Formula & Functional & Remark & Ideal work of separation with unrelaxed surfaces [J m-2] \\
\hline
largely disordered Ca$_{3}$Ni gate electrode on amorphous Al$_{2}$O$_{3}$ & ML-r²SCAN & a learned potential made the glass & 3.15 \\
Ir$_{3}$Sc gate electrode on amorphous SiO$_{2}$ & ML-r²SCAN & a learned potential made the glass & 1.74 \\
crystalline Zr3Nb on amorphous ZrO2 with 4.5 O/nm² between them & ML-r²SCAN & a learned potential made the glass & 3.63 \\
crystalline Mo$_{3}$NbC$_{4}$ gate electrode on amorphous HfO$_{2}$ & ML-r²SCAN & a learned potential made the glass & 1.34 \\
Zn3Nb on amorphous SiO2 & ML-r²SCAN & a learned potential made the glass & 0.27 \\
SrNb on amorphous HfO2 & ML-r²SCAN & a learned potential made the glass & 2.57 \\
Zn$_{3}$W gate electrode on amorphous HfO$_{2}$ & ML-r²SCAN & a learned potential made the glass & 1.08 \\
crystalline TaWN$_{2}$ gate electrode on amorphous Al$_{2}$O$_{3}$ & ML-r²SCAN & a learned potential made the glass & 1.18 \\
CaPt gate electrode on amorphous HfSiO$_{4}$ & ML-r²SCAN & a learned potential made the glass & 1.84 \\
Ni3Pb on amorphous ZrO2 & ML-r²SCAN & a learned potential made the glass & 0.49 \\
Tc on amorphous ZrO2 & ML-r²SCAN & a learned potential made the glass & 2.80 \\
BaZr on amorphous Al2O3 with 2 O/nm² between them & ML-r²SCAN & a learned potential made the glass & 2.50 \\